Estimates from a network trained on simulations for materials that may not exist:

YMgGa3O7 [Cmme, #67]; ML-DFT (r2SCAN); highest zone-centre LO frequency 837 cm-1
Sr2AlSbTe5 [Cmc2_1, #36]; ML-r2SCAN+rVV10; highest zone-centre LO frequency 352 cm-1